- CuZn(110) on a SrMoO<sub>3</sub>(110) substrate: ML-r2SCAN+rVV10 (remark: this method failed a lab check) ideal work of separation 1.38 J m⁻²
- Pd(001) on a Si-terminated W<sub>5</sub>Si<sub>3</sub>(110) substrate: ML-r2SCAN+rVV10 (remark: this method failed a lab check) ideal work of separation 4.22 J m⁻²
- Pd(111) on a LiF(001) substrate: ML-r2SCAN+rVV10 (remark: this method failed a lab check) ideal work of separation 0.48 J m⁻²
- Sb(0001) on a MgSiN<sub>2</sub>(100) substrate: ML-r2SCAN+rVV10 (remark: this method failed a lab check) ideal work of separation 0.73 J m⁻²
- Al(111) on TaB(111) (CrB structure): ML-r2SCAN+rVV10 (remark: this method failed a lab check) ideal work of separation 3.29 J m⁻²
- La(111) on a SrMoO<sub>4</sub>(112) substrate: ML-r2SCAN+rVV10 (remark: this method failed a lab check) ideal work of separation 1.67 J m⁻²
- Pb(111) on a LiYF<sub>4</sub>(101) substrate: ML-r2SCAN+rVV10 (remark: this method failed a lab check) ideal work of separation 0.27 J m⁻²
- Cu(001) on a MoSi<sub>2</sub>(101) substrate: ML-r2SCAN+rVV10 (remark: this method failed a lab check) ideal work of separation 3.43 J m⁻²